Output of a DFT surrogate for known or invented materials (not calculations)

ML-r²SCAN predicts that LiTa₃O₈ (space group No. 14) (remark: without LO-TO splitting) has a top zone-centre optical mode of 934 cm⁻¹.